Learned estimates of DFT results for real and hypothetical materials (not simulated directly):

Within ML-r2SCAN with HSE06's shift, amorphous (ZrO2)0.98(Al2O3)0.02 (remark: a learned potential made the glass; this method failed a lab check) is found to have an estimated Tauc gap of 5.07 eV. Within ML-r2SCAN with HSE06's shift, amorphous (P2O5)0.449(TiO2)0.391(MgO)0.159 (remark: a learned potential made the glass; this method failed a lab check) is found to have an estimated Tauc gap of 4.27 eV. amorphous Ge50As31Te5S14 (at.%) was studied in ML-r2SCAN with HSE06's shift (remark: a learned potential made the glass; this method failed a lab check), where its estimated Tauc gap equals 0.45 eV. Within ML-r2SCAN with HSE06's shift, amorphous (HfO2)0.824(B2O3)0.176 (remark: a learned potential made the glass; this method failed a lab check) is found to have an estimated Tauc gap of 5.67 eV.